## orthorhombic mercury zinc oxide HgZn$_{2}$O$_{3}$ (No. 43), point defect $\mathrm{O_{i}}$
ML-r2SCAN with HSE06 band edges results
remark: further charges may be stable
(+/0) CTL above the VBM: 0.7 eV

## ZnO(10-10) with a Hf$_{5}$Ge$_{3}$ overlayer
ML-r2SCAN with HSE06 band edges results
remark: this method failed a lab check
electron barrier height: -0.3 eV

## tetragonal actinium palladium arsenide AcPd$_{2}$As$_{2}$ (No. 139), Ac_Pd + Pd_Ac antisite pair, charge: 0
ML-r²SCAN results
formation energy of a close antisite pair: 4.1 eV

## rhombohedral gold cobalt silicide AuCo$_{5}$Si$_{4}$ (No. 166)
ML-r²SCAN results
rigidity modulus: 80 GPa

## Ru(0001)–1L-phosphorene interface
ML-r2SCAN+rVV10 with HSE06 band edges results
remark: this method failed a lab check
electron barrier height: 0.5 eV

## AlAs0.875P0.125/GaAs0.5P0.5 on GaAs(001)
ML-HSE06+SOC results
remark: this method failed a lab check
conduction band discontinuity ΔE$_{c}$ (positive if higher in GaAs$_{0.5}$P$_{0.5}$): 0.2 eV

## YIr12B6 (Cm)
ML-r²SCAN results
average linear thermal expansivity at room temperature: 6 ppm/°C

## Nd4Cr3Se6O24 (R3c)
ML-r²SCAN results
remark: 4f levels left out
estimated bandgap energy: 2.9 eV

## SrS$_{2}$(001)/MgO$_{2}$H$_{2}$(0001) interface
ML-r2SCAN+rVV10 with HSE06 band edges results
valence band discontinuity ΔE$_{v}$ (positive if higher in SrS$_{2}$): -0.6 eV

## tetragonal Y-Sc-Ga compound Y$_{2}$ScGa$_{9}$ (No. 123), (101) facet
ML-r²SCAN results
vacuum work function: 4.0 eV

## Sc2CrBiO8 (Amm2)
ML-r2SCAN+U results
hole mass: 3.1 mₑ

## SrZn$_{2}$As$_{2}$(0001)/rhombohedral BaTiO$_{3}$(11-20) interface
ML-r2SCAN+rVV10 with HSE06 band edges results
valence band discontinuity ΔE$_{v}$ (positive if higher in SrZn$_{2}$As$_{2}$): 3.4 eV